Surrogate-model predictions

quartz (SiO₂) (P3₂21), complex of Si-site Be and Si-site Sr / ML-estimated HSE06 (remark: shallow levels aren't counted) / trap depth E_c − E_t (+/0) 6.58 eV
ordered Hf₀.₅Zr₀.₅O₂ (Pc), complex of Hf-site Sc and a F interstitial defect, ordered arrangement of the alloy atoms / ML-predicted HSE06 (remark: shallow levels aren't counted) / trap depth E_c − E_t (0/2-) 4.13 eV
monoclinic Ga₂O₃, complex of a Ga vacancy and a Ga vacancy / surrogate HSE06 (remark: shallow levels aren't counted) / trap depth E_c − E_t (3-/4-) 1.68 eV
InP, complex of P-site F and In-site Zr / surrogate HSE06 (remark: shallow levels aren't counted) / trap depth E_c − E_t (3+/+) 0.85 eV
molybdenite (MoS₂) (P6₃/mmc), complex of Mo-site Sb and a S vacancy / ML-predicted HSE06 (remark: shallow levels aren't counted) / trap depth E_c − E_t (-/2-) 0.23 eV
A-type La₂O₃, complex of O-site Br and a La vacancy / ML-HSE06 (remark: shallow levels aren't counted) / trap depth E_c − E_t (0/2-) 3.56 eV
alpha-Al2O3 (R-3c), Fe on Al's site next to a vacancy of Al / ML-estimated HSE06 (remark: shallow levels aren't counted) / trap depth E_c − E_t (-/2-) 6.22 eV
Si, complex of a Cl interstitial defect and a Mn interstitial defect / surrogate HSE06 (remark: shallow levels aren't counted) / trap depth E_c − E_t (2+/+) 0.63 eV
GaN, complex of a Ga vacancy and a Ni interstitial defect / ML-estimated HSE06 (remark: shallow levels aren't counted) / trap depth E_c − E_t (-/2-) 0.54 eV